Properties predicted by machine learning for materials that may not exist (not first-principles results):

compound & symmetry & case & method & result \\
\hline
Cd2Ir2O7 & Fd-3m & (110) surface & ML-r²SCAN & *OOH adsorption energy ΔE from r2SCAN 3.17 eV \\
Ba2YLi5S6 & C2/m & (010) surface, from the bulk band edges & ML-r²SCAN & ionisation energy 4.78 eV \\
Cu$_8$Mo$_3$Pt$_{10}$Rh$_4$W$_2$ & P1, triclinic & - & ML-r²SCAN & shear modulus 96 GPa \\
InGeIrO$_6$ & P$\bar{3}$1c, trigonal & - & ML-r²SCAN & bulk modulus 186 GPa \\